At the ML-DFT (PBEsol) level, Mg4Ga2SbIr6Pd3 (I4/mmm) shows a shear modulus μ of 78 GPa.

According to ML-r2SCAN+rVV10, PtGa14In2Ti8Mg7 (P2_1/m) has a shear modulus μ of 55 GPa.

According to ML-r2SCAN meta-GGA, In11S16 (P-4m2) has a shear modulus μ of 19.7 GPa.

According to ML-r2SCAN meta-GGA, Au2Tm (I4/mmm) has a shear modulus μ of 44.7 GPa.

According to ML-r2SCAN meta-GGA, Nb2Pd3Y (C2/m) has a shear modulus μ of 49 GPa.

According to ML-DFT (PBEsol), TiNbP2 (P-3m1) has a shear modulus μ of 99 GPa.

According to ML-r2SCAN+U, NiCaF6 (R-3) has a shear modulus μ of 16.1 GPa.

At the ML-r2SCAN meta-GGA level, Zn4Rh5Nb (P4/mmm) shows a shear modulus μ of 79 GPa.